A fitted model's guesses for known or invented materials.

According to ML-r²SCAN, trigonal AlIn$_{5}$FeW$_{5}$ [P3m1] has a DOS at the Fermi level of 0.446 per eV per atom.